crystal  space group  theory  remark  result
a-SiO2/(Lu,Sc)O_x/a-HfO2 (Lu:Sc = 75:25 in the interlayer)  -  ML-r2SCAN meta-GGA  a learned potential made the glass; this method failed a lab check; the HfO2 is largely crystalline  gate threshold voltage shift -0.216 V
InGeSe3  P-31m, No. 162  ML-r2SCAN, quasi-harmonic to first order  -  r²SCAN orientation-averaged coefficient of linear thermal expansion at 300 K 12.6 ppm/K
amorphous Si90Zr7Na3 oxide  -  ML-r2SCAN meta-GGA  a learned potential made the glass  ε_s 4.44
Cd2Hg8Te5Se5  Pnma, No. 62  ML-r2SCAN+rVV10  -  electron band mass 0.056 m0